These calculated values have been blurred a little, so none is exact

formula; space group; case; functional; ε(+2/+1) − E_V [eV]
HfO2; Pca21; O vacancy; approximate HSE06; 3.17